Neural-network predictions for materials that may not exist (not simulated directly):

HfRu on ZnO(10-10) by ML-r2SCAN with HSE06 band edges (remark: this method failed a lab check) => Schottky barrier to the conduction band -0.2 eV
Mn2SbAs3 (P21) by ML-r2SCAN+rVV10 => shear modulus of elasticity 39 GPa
AuCrO2 (R-3m) by ML-r2SCAN => CBM effective mass 0.8 m_e
Cl5Al4 (P6_3/mcm) by ML-r2SCAN, quasi-harmonic to first order => direction-averaged linear expansion coefficient α_L(300 K) computed with the r2SCAN functional 27 10⁻⁶/K
Ge with an a-Y0.6Si0.4O1.7 overlayer by ML-r2SCAN with hybrid band edges (remark: a learned potential made the glass; this method failed a lab check) => conduction band offset (insulator relative to the semiconductor) 3.2 eV
Ho4Hf3O12 (P1), Nb substitutional on Hf by ML-HSE06 (remark: further charges may be stable; 4f levels left out) => donor level (+/0) above E_v 3.9 eV
LiBe2AlTe4 (P-1) by ML-r2SCAN => CBM effective mass 0.5 m_e
amorphous C36N42Si22 (mass density 3.070 g cm⁻³) by ML-r2SCAN+rVV10 (remark: a learned potential made the glass) => Young's modulus E 318 GPa
Ti8VAl2 (Immm) by ML-r2SCAN => predicted band gap 0.0 eV
BaYNb2O5 (P21/m), neutral Y vacancy, Y-rich by ML-r2SCAN+U => E_f 5.0 eV
EuAl2As2O7 (R32) by ML-r2SCAN => electronic dielectric constant 3.3
YMg3Ga6Cu14 (P1) by ML-r2SCAN => heat of formation -0.2 eV per atom
Hf3CoRu2 (Cm) by ML-r2SCAN => shear modulus of elasticity 85 GPa
Ba3Gd4O9 (R32) by ML-r2SCAN => valence-band hole effective mass 4 m_e
HfNi2Ge (Fm-3m) by ML-r2SCAN => heat of formation -0.5 eV per atom
amorphous Ge0.59Al0.41O1.305N0.326 by an ML model of a learned potential => volumetric mass density 3.5 g cm⁻³
amorphous Ge14As9Zr6Se71 by ML-r2SCAN+rVV10 (remark: a learned potential made the glass) => Young's modulus E 15 GPa
LiMgGa (P4/nmm) by ML-PBEsol => ρ(300 K) 15 μΩ-cm
ZnSbO3F (Immm) by ML-r2SCAN+U and HSE06 => low-frequency dielectric constant 11
YRh2P2 (P4/nmm) by ML-r2SCAN => heat of formation -1.2 eV per atom
amorphous 79.2TiO2–16.7SiO2–4.2Bi2O3 (mol%) by ML-r2SCAN (remark: a learned potential made the glass) => low-frequency dielectric constant 23
Be2AlAgSe3S (I-4) by ML-HSE06 => predicted band gap 3.4 eV
Sr2TiZrO6 (P4/mmm), (103) face by ML-r2SCAN => surface energy σ 1.3 J/m²
LiAgZrO3 (C2/c) by ML-HSE06 => electronic dielectric constant 4.3